## Sc4SrY2Zn16 (No. 123)
ML-r2SCAN meta-GGA results
average volume per atom: 18 Å^3/atom

## Ag5AuY6 (No. 65)
ML-r2SCAN meta-GGA results
vibrational free energy at 50 K: 17 meV atom⁻¹